Approximate values from a learned model for real and hypothetical materials (not simulated directly).

Calculations on SmTa3Sn4O15 (space group P21/m, no. 11) with ML-r²SCAN yield a bulk modulus K of 125 GPa.
With ML-r²SCAN, we obtain for CaTa4Tc6Ir2Pd6 (space group Amm2, no. 38) a bulk modulus K of 221 GPa.
With ML-r²SCAN+rVV10, we obtain for Y2MnBBi (space group Cmcm, no. 63) a bulk modulus K of 71 GPa.
Calculations on Pu5S3 (space group P63/mcm, no. 193) with ML-r²SCAN+rVV10 yield a bulk modulus K of 69 GPa.
Calculations on Al6IrPt3O2 (space group I-4m2, no. 119) with ML-r²SCAN yield a bulk modulus K of 177 GPa.
Calculations on Ti2CuPd4Rh (space group P4/mmm, no. 123) with ML-r²SCAN yield a bulk modulus K of 197 GPa.
With ML-GGA-PBEsol, we obtain for Ti16Fe3CuC6N2 (space group R-3m, no. 166) a bulk modulus K of 187 GPa.
Calculations on MgAuGe6 (space group P-3) with ML-r²SCAN yield a bulk modulus K of 67 GPa.
Calculations on Ta2SnZn3 (space group P63/mmc) with ML-r²SCAN yield a bulk modulus K of 159 GPa.
Calculations on MnP4O11 (space group P2/m, no. 10) with ML-r²SCAN+U yield a bulk modulus K of 32.7 GPa.
Calculations on HgScSiF (space group P63/mmc, no. 194) with ML-r²SCAN yield a bulk modulus K of 71 GPa.
With ML-r²SCAN, we obtain for Fe3As (space group Cmcm, no. 63) a bulk modulus K of 131 GPa.